Surrogate-model predictions

SiC (P63mc), In_i, q = +1, 4H | ML-r2SCAN | migration barrier 2.24 eV
monoclinic HfO2 (P21/c), F interstitial with an interstitial Li atom as its nearest neighbour | ML-predicted HSE06 (remark: shallow levels aren't counted) | thermodynamic charge transition level (0/-2) from the valence band 5.68 eV
monoclinic ZrO2 (P21/c), O_i defect directly beside one Be atom in an interstitial position | surrogate HSE06 | energy gain upon Be_i(+2) + O_i(0) → Be_i–O_i(+2) 0.18 eV
AlN, Ga_N-V_N pair in charge state +1, wurtzite | ML-predicted r2SCAN | diffusion barrier 4.19 eV
θ-Al2O3, nearest-neighbor pair of a potassium atom at an interstitial site and a Cl_O substitution | ML-HSE06 (remark: shallow levels aren't counted) | thermodynamic charge transition level (+2/0) from the valence band 5.53 eV
h-BN, one Cl atom in an interstitial position as a nearest neighbour of one N atom in place of a host B atom | surrogate HSE06 | binding energy for N_B(0) + Cl_i(+1) → N_B–Cl_i(+1) 2.33 eV
c-Si, single Cu interstitial directly beside the H_i defect | ML-predicted HSE06 | binding energy (positive if they attract) (between neutral defects) 1.68 eV
zinc-blende ZnSe (F-43m), fluorine on the selenium site paired with nitrogen at a selenium site | surrogate HSE06 | binding energy with pair and constituents neutral 2.95 eV
Hf0.5Zr0.5O2 in hafnia's polar orthorhombic form, with Hf and Zr in alternate (001) planes, As_Zr-Na_i pair | ML-estimated HSE06 | binding energy (positive if they attract) (As_Zr(-1) + Na_i(+1) → As_Zr–Na_i(0)) 0.6 eV
argutite (GeO2), C_Ge substitution paired with a Ca_Ge substitution | estimated HSE06 | binding energy (positive if they attract) (C_Ge(+1) + Ca_Ge(+1) → C_Ge–Ca_Ge(+2)) 1.47 eV
zinc-blende GaAs, nearest-neighbour configuration of interstitial F and substitutional Be on the Ga site | estimated HSE06 | binding energy (positive if they attract) (Fermi level at the valence band's top) 0.7 eV